Estimates, from a fitted model

For Na3Er2Br9: ML-estimated Poisson coefficient ≈ 0.29